Properties predicted by machine learning (not simulated directly):

1. amorphous SiO2/HfO2 gate stack with 50% Ba–50% Tl oxide dipole layer: ML-r²SCAN (remark: a learned potential made the glass; this method failed a lab check; the HfO2 is largely crystalline) threshold voltage shift ΔV_th -1.284 V
2. Ga (010) on top of YF3 (001): ML-r2SCAN+rVV10 (remark: this method failed a lab check) ideal work of separation (W_sep) 0.48 J m-2
3. P63/mmc Mo2GaC(0001) on Fm-3m SrO(100): ML-r2SCAN+rVV10 with HSE06 band edges (remark: this method failed a lab check) electron injection barrier 1.24 eV
4. (013)-oriented GaSrS3 surface (Pbca, no. 61): ML-r²SCAN ionization energy 5.16 eV
5. Hf2CTa (R-3m, no. 166): ML-r²SCAN plasma frequency 4.84 eV
6. RbGdSe2O8 (P-3, no. 147): ML-r²SCAN hole effective mass 9.1 m_0
7. monolayer MoSSe (Se side down) on PdTe2: ML-r2SCAN+rVV10 with HSE06 band edges (remark: this method failed a lab check) electron injection barrier 1.09 eV
8. Os (0001) on top of Li2O (111): ML-r2SCAN+rVV10 with HSE06 band edges electron injection barrier 5.40 eV